Surrogate-model predictions

Task: estimate the ML-estimated r2SCAN+rVV10 result for Mo3Ge(110) grown on ScAl3(111).
Answer: work of separation per unit area 3.87 J m-2

Task: estimate the ML-estimated r2SCAN+rVV10 result for ZrW2(111) grown on YSi(111).
Answer: work of separation per unit area 3.55 J m-2

Q: What does ML-estimated r2SCAN+rVV10 give for MgB9N(10-11) grown on SrWO4(101)?
A: The work of separation per unit area is 1.24 J m-2.

Task: estimate the ML-estimated r2SCAN+rVV10 result for Cmc21 WP2(010) on I4/mcm Zr2Si(001).
Answer: work of separation per unit area 3.73 J m-2